Approximate values from a learned model for real and hypothetical materials.

Task: estimate the ML-r²SCAN+rVV10 result for amorphous Si–Te–S (24 at.% Si, 70 at.% Te and 6 at.% S) (remark: a learned potential made the glass).
Answer: density 4.57 g/cm³

Task: estimate the ML-r²SCAN+rVV10 result for amorphous Nb–Te–S (5 at.% Nb, 26 at.% Te and 69 at.% S) (remark: a learned potential made the glass).
Answer: density 3.41 g/cm³

Q: What does ML-r²SCAN+rVV10 give for amorphous Al-Zr-O-N (cation ratio Al:Zr = 59:41, N/(N+O) = 0.41) (remark: a learned potential made the glass)?
A: The density is 4.29 g/cm³.

Task: estimate the ML-r²SCAN+rVV10 result for Ga–Al–As glass (72 at.% Ga, 5 at.% Al and 23 at.% As) (remark: a learned potential made the glass).
Answer: density 5.40 g/cm³

Q: What does ML-r²SCAN+rVV10 give for amorphous Hf64Al19Y17 oxide (remark: a learned potential made the glass)?
A: The density is 7.84 g/cm³.

Task: estimate the ML-r²SCAN+rVV10 result for amorphous ScSiOx (Sc:Si = 51:49) (remark: a learned potential made the glass).
Answer: density 3.04 g/cm³

Q: What does ML-r2SCAN give for Fe–Ca–B glass (75 at.% Fe, 14 at.% Ca and 11 at.% B) (remark: a learned potential made the glass)?
A: The density is 5.86 g/cm³.

Task: estimate the ML-r²SCAN+rVV10 result for amorphous Ge–Sb–Se (36 at.% Ge, 13 at.% Sb and 51 at.% Se) (remark: a learned potential made the glass).
Answer: density 4.89 g/cm³

Task: estimate the ML-r²SCAN+rVV10 result for amorphous InGaPOx (In:Ga:P = 41:32:27) (remark: a learned potential made the glass).
Answer: density 5.07 g/cm³

Task: estimate the ML-r²SCAN+rVV10 result for amorphous Nb–Te–Se (7 at.% Nb, 14 at.% Te and 79 at.% Se) (remark: a learned potential made the glass).
Answer: density 4.56 g/cm³

Task: estimate the ML-r²SCAN+rVV10 result for amorphous SiAlMgSrOx (Si:Al:Mg:Sr = 39:28:18:15) (remark: a learned potential made the glass).
Answer: density 3.01 g/cm³

Task: estimate the ML-r²SCAN+rVV10 result for amorphous Si57Ca43 oxynitride with 11% N (remark: a learned potential made the glass).
Answer: density 2.80 g/cm³

Task: estimate the ML-r²SCAN+rVV10 result for amorphous Lu76Sc24 oxide (remark: a learned potential made the glass).
Answer: density 8.13 g/cm³

Task: estimate the ML-r2SCAN result for Fe–Si–P glass (81 at.% Fe, 4 at.% Si and 15 at.% P) (remark: a learned potential made the glass).
Answer: density 7.14 g/cm³

Task: estimate the ML-r²SCAN+rVV10 result for amorphous AlSiYOx (Al:Si:Y = 75:15:10) (remark: a learned potential made the glass).
Answer: density 3.28 g/cm³

Q: What does ML-r²SCAN+rVV10 give for amorphous SiMgZrPOx (Si:Mg:Zr:P = 47:21:19:13) (remark: a learned potential made the glass)?
A: The density is 3.06 g/cm³.

Task: estimate the ML-r²SCAN+rVV10 result for amorphous SiMgLiOx (Si:Mg:Li = 39:38:23) (remark: a learned potential made the glass).
Answer: density 2.63 g/cm³

Q: What does ML-r²SCAN+rVV10 give for amorphous Si–As–Se (29 at.% Si, 17 at.% As and 54 at.% Se) (remark: a learned potential made the glass)?
A: The density is 3.48 g/cm³.

Q: What does ML-r²SCAN+rVV10 give for amorphous Ge38Si11Te51 (remark: a learned potential made the glass)?
A: The density is 5.13 g/cm³.

Task: estimate the ML-r²SCAN+rVV10 result for amorphous Ag–Ge–Te (20 at.% Ag, 33 at.% Ge and 47 at.% Te) (remark: a learned potential made the glass).
Answer: density 6.23 g/cm³

Q: What does ML-r²SCAN+rVV10 give for amorphous PbSnBOx (Pb:Sn:B = 58:25:17) (remark: a learned potential made the glass)?
A: The density is 7.24 g/cm³.

Q: What does ML-r²SCAN+rVV10 give for amorphous TeNbGeGaOx (Te:Nb:Ge:Ga = 69:18:10:3) (remark: a learned potential made the glass)?
A: The density is 5.25 g/cm³.

Q: What does ML-r²SCAN+rVV10 give for amorphous In–Sb–Te–Se (3 at.% In, 30 at.% Sb, 51 at.% Te and 16 at.% Se) (remark: a learned potential made the glass)?
A: The density is 5.73 g/cm³.

Q: What does ML-r²SCAN+rVV10 give for amorphous In60Si24Sn16 oxide (remark: a learned potential made the glass)?
A: The density is 5.78 g/cm³.